Predictions of a model fitted to DFT for known or invented materials:

formula & space group & theory & remark & top zone-centre optical mode [1/cm] \\
\hline
Zn$_3$HgSe$_3$S & R3m & ML-r2SCAN+rVV10 & without LO-TO splitting & 305 \\
ZnPd$_9$Mo$_2$ & P4/mmm & ML-DFT-r2SCAN & without LO-TO splitting & 228 \\
BaSiN2 & Pna21 & ML-DFT-r2SCAN & without LO-TO splitting & 963 \\
ScFeO3 & R3c & ML-r2SCAN+U & without LO-TO splitting & 677 \\